{"compound": "TiTc4N3", "space_group": "P-6m2", "method": "ML-DFT (r2SCAN)", "predicted band gap [eV]": 0.00}